Estimates from a network trained on simulations for real and hypothetical materials (not calculations).

| Formula | Space group | Functional | Remark | Result |
|---|---|---|---|---|
| KTa0.75Sb0.25O3/SrTiO3 on YInO3(001) | - | an ML model of a dielectric-dependent hybrid + spin-orbit coupling | this method failed a lab check | hole barrier from the first layer into the second -0.63 eV |
| TiV6Mo5 | Cmmm | ML-DFT (r2SCAN) | - | shear modulus 47.3 GPa |